Within ML-DFT (r2SCAN), Hf3Al3C (hafnium aluminum carbide) [Fd-3m] is found to have a plasma frequency ωp of 2.28 eV.
Within ML-r2SCAN+rVV10 with HSE06 band edges, Cu3Au(110) on a SnO2(110) substrate (remark: this method failed a lab check) is found to have an n-type barrier height of -0.14 eV.
Within ML-r2SCAN+rVV10, P-3m1 Sm2O2Se(01-11) on I4/mmm Dy2O2Te(103) (remark: this method failed a lab check) is found to have an ideal work of separation of 1.27 J/m².
NH4Ag2Tl3Be2InAlF14 [P1] was studied in ML-DFT (r2SCAN), where its electronic part of the relative permittivity at the r²SCAN level equals 2.82.
Within ML-HSE06 with spin-orbit coupling where it matters, averaged at 300 K, over all directions, AgMgGaSe3 [Cm] is found to have an average effective mass of holes with the HSE06 hybrid functional of 0.69 m_0.
ZrIr3(111) on a rhombohedral Al2O3(0001) substrate was studied in ML-r2SCAN+rVV10 with HSE06 band edges (remark: this method failed a lab check), where its n-type barrier height equals 4.40 eV.
Within ML-r2SCAN with HSE06 band edges, the point defect Nb_Te in potassium tellurate(IV) [P-3] (growth conditions most conducive to defect formation) (remark: further charges may be stable) is found to have a defect formation energy at mid-gap of 2.01 eV.
amorphous Si65Al30Sc5 oxide was studied in ML-DFT (r2SCAN) (remark: a learned potential made the glass), where its estimated electronic gap counting tail states equals 4.50 eV.